Surrogate-model predictions

hexagonal WN (10-10) on top of hexagonal Hf2S (0001); ML-r2SCAN+rVV10; work of separation per unit area: 4.33 J m-2
tetragonal W2B (101) on top of cubic ErMg (100); ML-r2SCAN+rVV10; work of separation per unit area: 3.73 J m-2
cubic SrO (100) on top of monoclinic TaON (100); ML-r2SCAN+rVV10; work of separation per unit area: 0.99 J m-2
tetragonal TaNi2 (110) on top of orthorhombic Nb3B4 (001); ML-r2SCAN+rVV10; work of separation per unit area: 4.5 J m-2
hexagonal Tb (10-11) on top of hexagonal Mg (10-10); ML-r2SCAN+rVV10; work of separation per unit area: 1.77 J m-2
hexagonal Zr2InN (10-10) on top of orthorhombic Ti2Se (100); ML-r2SCAN+rVV10; work of separation per unit area: 2.59 J m-2
cubic TbHg (100) on top of cubic Nb (110); ML-r2SCAN+rVV10; work of separation per unit area: 3.04 J m-2
orthorhombic YGe (010) on top of cubic InP (110); ML-r2SCAN+rVV10 (remark: this method failed a lab check: work of separation); work of separation per unit area: 1.54 J m-2
Os(0001) on Ta2B(101) (CuAl2 structure); ML-r2SCAN+rVV10 (remark: this method has passed no lab check, and failed one on pairs that react); interface separation energy: 5.32 J m-2
hexagonal Ti2GaC (0001) on top of tetragonal MoB (001); ML-r2SCAN+rVV10; work of separation per unit area: 5.28 J m-2
Fm-3m Ir(110) on R-3m LiRhO2(10-14); ML-r2SCAN+rVV10 (remark: this method failed a lab check: work of separation); work of separation per unit area: 2.72 J m-2
orthorhombic HfSi2 (010) on top of cubic SrF2 (111); ML-r2SCAN+rVV10 (remark: this method failed a lab check: work of separation); work of separation per unit area: 0.84 J m-2
cubic YNi2 (100) on top of tetragonal PrSF (001); ML-r2SCAN+rVV10 (remark: this method failed a lab check: work of separation); work of separation per unit area: 1.76 J m-2
cubic MgSe2 (100) on top of cubic LiF (100); ML-r2SCAN+rVV10; work of separation per unit area: 0.26 J m-2
orthorhombic BiGaO3 (001) on top of orthorhombic NaAlF4 (010); ML-r2SCAN+rVV10; work of separation per unit area: 0.44 J m-2
P42/mnm MgH2(110) on Fm-3m ZrO2(111); ML-r2SCAN+rVV10; work of separation per unit area: 1.03 J m-2
hexagonal PdTe (10-10) on top of cubic AlAs (100); ML-r2SCAN+rVV10 (remark: this method failed a lab check: work of separation); work of separation per unit area: 1.52 J m-2
hexagonal YCu5 (0001) on top of tetragonal TeO2 (101); ML-r2SCAN+rVV10 (remark: this method failed a lab check: work of separation); work of separation per unit area: 2.06 J m-2
hexagonal SrCuAs (10-12) on top of cubic CdS (110); ML-r2SCAN+rVV10; work of separation per unit area: 1.31 J m-2
tetragonal MnF2 (100) on top of tetragonal CaZnF4 (112); ML-r2SCAN+rVV10; work of separation per unit area: 0.85 J m-2
cubic LaPb3 (111) on top of cubic Ta (110); ML-r2SCAN+rVV10; work of separation per unit area: 2.59 J m-2
cubic AlP (111)B on top of cubic AlAs (111)A; ML-r2SCAN+rVV10; work of separation per unit area: 2.83 J m-2
P42/mnm ZnF2(100) on P63/mmc LiNbO2(0001); ML-r2SCAN+rVV10; work of separation per unit area: 0.77 J m-2
P-3m1 La2O3(01-11) on R-3m Sb2Te3(0001); ML-r2SCAN+rVV10; work of separation per unit area: 0.42 J m-2
hexagonal ZrB2 (10-11) on top of hexagonal BN (0001); ML-r2SCAN+rVV10 (remark: this method failed a lab check: work of separation); work of separation per unit area: 0.4 J m-2
R-3m PdCoO2(01-15) on I4/m Nb21S8(110); ML-r2SCAN+rVV10; work of separation per unit area: 4.28 J m-2
tetragonal Cr5B3 (112) on top of orthorhombic BiCuS2 (001); ML-r2SCAN+rVV10 (remark: this method failed a lab check: work of separation); work of separation per unit area: 3.15 J m-2
I41/a CaZnF4(112) on R-3m RbErO2(10-14); ML-r2SCAN+rVV10; work of separation per unit area: 1.06 J m-2
orthorhombic Cu3Al (100) on top of tetragonal ZnF2 (100); ML-r2SCAN+rVV10 (remark: this method failed a lab check: work of separation); work of separation per unit area: 1.1 J m-2
Pm-3m MgPd(110) on Pnma Cr3C(011); ML-r2SCAN+rVV10; work of separation per unit area: 3.54 J m-2
hexagonal TaGe2 (10-10) on top of tetragonal Nb5Se4 (100); ML-r2SCAN+rVV10; work of separation per unit area: 1.34 J m-2
cubic V3Ge (110) on top of tetragonal Ag2BaGeS4 (001); ML-r2SCAN+rVV10 (remark: this method failed a lab check: work of separation); work of separation per unit area: 2.93 J m-2